Predictions of a model fitted to DFT for materials that may not exist (not simulated directly):

monoclinic Bi₂AgGe₂ [C2/m]; ML-r2SCAN+rVV10; minimum Drude plasma frequency over polarization directions 2.98 eV
MnCu3Nb3 [R-3]; ML-DFT (r2SCAN); minimum Drude plasma frequency over polarization directions 2.11 eV
orthorhombic Pd₂Mg₅Ca [Immm]; ML-DFT (r2SCAN); minimum Drude plasma frequency over polarization directions 5.54 eV
Zr3AlPd2 [P4/mmm]; ML-DFT (r2SCAN); minimum Drude plasma frequency over polarization directions 3.58 eV
cubic Bi₂RhTi₆ [F4̄3m]; ML-DFT (r2SCAN); minimum Drude plasma frequency over polarization directions 1.36 eV
Zr3Rh2IrZn3 [P-62m]; ML-DFT (r2SCAN); minimum Drude plasma frequency over polarization directions 3.05 eV
trigonal Ru₃Hf₂Y [P3̄m1]; ML-DFT (r2SCAN); minimum Drude plasma frequency over polarization directions 4.95 eV
Na2Sc4Ti8CN4 [Cmcm]; ML-DFT (r2SCAN); minimum Drude plasma frequency over polarization directions 1.03 eV
hexagonal Sn₂AgAuBa₂ [P6̄m2]; ML-DFT (r2SCAN); minimum Drude plasma frequency over polarization directions 0.82 eV
tetragonal Pd₄Ag₂Sr [I4/mmm]; ML-DFT (r2SCAN); minimum Drude plasma frequency over polarization directions 3.73 eV
orthorhombic AlSc₂ [Pnma]; ML-DFT (r2SCAN); minimum Drude plasma frequency over polarization directions 2.02 eV
orthorhombic Bi₃ZnBa₂ [Pmm2]; ML-r2SCAN+rVV10; minimum Drude plasma frequency over polarization directions 2.37 eV
Cs2AuSc [P4/mmm]; ML-DFT (r2SCAN); minimum Drude plasma frequency over polarization directions 1.50 eV
monoclinic Au₃Ag₄CdNdCa₂ [P2]; ML-DFT (r2SCAN); minimum Drude plasma frequency over polarization directions 3.70 eV
tetragonal TiMgCS [I4/mmm]; ML-DFT (r2SCAN); minimum Drude plasma frequency over polarization directions 1.04 eV
tetragonal Cu₂NiFe [P4mm]; ML-DFT (r2SCAN); minimum Drude plasma frequency over polarization directions 6.48 eV